Surrogate-model predictions

ML-predicted HSE06 run on h-boron nitride in P63/mmc, hexagonal, complex formed by a N monovacancy and a Ga dopant on a B site finished: binding energy of the complex (energy cost of separating the pair) for Ga_{B}⁰ + V_{N}⁻¹ ⇌ (Ga_{B}–V_{N})⁻¹ = 3.88 eV
ML-HSE06 run on orthorhombic disilicon dinitride oxide in Cmc21, orthorhombic, Mn hopping between interstitial positions, neutral charge state finished: migration barrier = 0.42 eV
ML-estimated HSE06 run on zinc oxide (ZnO), Ti hopping between interstitial positions, 4+ charge state finished: migration barrier = 1.53 eV
estimated HSE06 run on 4H-SiC in P63mc, B on C's site next to interstitial Co (remark: shallow levels aren't counted) finished: (+1/0) charge transition level above the VBM = 1.39 eV